Surrogate-model predictions

surrogate r2SCAN+rVV10 run on R-3m TlBiTe2(10-14) on F-43m GaSb(110) finished: ideal work of separation = 0.64 J m-2
surrogate r2SCAN+rVV10 run on interface between AgMg (110) and SnO2 (100) (rutile type) (remark: this method failed a lab check: a work of adhesion's change between two substrates) finished: ideal work of separation = 1.84 J m-2
surrogate r2SCAN+rVV10 run on body-centered cubic Nb (110)/rhombohedral YOF (0001) stack (remark: this method failed a lab check: work of separation) finished: ideal work of separation = 0.62 J m-2
surrogate r2SCAN+rVV10 run on tetragonal TiGa3 (001)/orthorhombic NiGe (001) stack finished: ideal work of separation = 2.6 J m-2
surrogate r2SCAN+rVV10 run on P-6m2 MoP(10-11) on P-3m1 TiTe2(0001) finished: ideal work of separation = 1.2 J m-2
surrogate r2SCAN+rVV10 run on Fm-3m PtIn2(111) on Pm-3m TlBr(110) (remark: this method failed a lab check: work of separation) finished: ideal work of separation = 0.6 J m-2
surrogate r2SCAN+rVV10 run on Cmcm CaAg(010) on P4/mbm Nb3Si2(111) finished: ideal work of separation = 2 J m-2
surrogate r2SCAN+rVV10 run on monoclinic CoGe (001)/orthorhombic HfTe5 (010) stack finished: ideal work of separation = 1.24 J m-2
surrogate r2SCAN+rVV10 run on interface between Re (0001) and YB6 (111) (calcium hexaboride type) (remark: this method has passed no lab check, and failed one on pairs that react) finished: ideal work of separation = 3.39 J m-2
surrogate r2SCAN+rVV10 run on GdFeO3-type SrRuO3 (010)/tetragonal Si3Ge (110) [diamond structure (100)] stack (remark: this method failed a lab check: work of separation) finished: ideal work of separation = 2.93 J m-2
surrogate r2SCAN+rVV10 run on Pm-3m Ni3Ge(111) on P-3m1 BaMg2Bi2(0001) (remark: this method failed a lab check: work of separation) finished: ideal work of separation = 1.93 J m-2
surrogate r2SCAN+rVV10 run on tetragonal FeNi (001)/orthorhombic PtSi (101) stack finished: ideal work of separation = 3.58 J m-2
surrogate r2SCAN+rVV10 run on tetragonal CoPt (100)/cubic CsCl (110) stack (remark: this method failed a lab check: work of separation) finished: ideal work of separation = 0.71 J m-2
surrogate r2SCAN+rVV10 run on rhombohedral Y2C (0001)/body-centered cubic Mo (110) stack finished: ideal work of separation = 3.11 J m-2
surrogate r2SCAN+rVV10 run on Im-3m W(100) on Pm-3m LaSn3(100) finished: ideal work of separation = 3.21 J m-2
surrogate r2SCAN+rVV10 run on cubic Cu3Au (100)/rhombohedral LaAlO3 (10-14) stack (remark: this method failed a lab check: work of separation) finished: ideal work of separation = 1.22 J m-2
surrogate r2SCAN+rVV10 run on hexagonal NbB2 (0001)/tetragonal YSi2 (001) stack finished: ideal work of separation = 4.35 J m-2
surrogate r2SCAN+rVV10 run on Im-3m Cr(100) on P63/mmc Ti2GaC(0001) finished: ideal work of separation = 3.2 J m-2
surrogate r2SCAN+rVV10 run on cubic VH2 (110)/monoclinic Cu2SiS3 (010) stack (remark: this method failed a lab check: work of separation) finished: ideal work of separation = 1.58 J m-2
surrogate r2SCAN+rVV10 run on hexagonal Zr (0001)/monoclinic Pt3Si (10-1) stack finished: ideal work of separation = 4.95 J m-2
surrogate r2SCAN+rVV10 run on monoclinic Ta2Se3 (10-1)/tetragonal NbTe4 (100) stack finished: ideal work of separation = 0.36 J m-2
surrogate r2SCAN+rVV10 run on rhombohedral KDyS2 (10-14)/half-Heusler ZrCoBi (110) stack finished: ideal work of separation = 1.01 J m-2
surrogate r2SCAN+rVV10 run on body-centered cubic Ta (100)/trigonal Ni2In3 (10-10) stack finished: ideal work of separation = 3.72 J m-2
surrogate r2SCAN+rVV10 run on L12-ordered CuAu3 (110)/face-centered cubic Rh (110) stack finished: ideal work of separation = 3.6 J m-2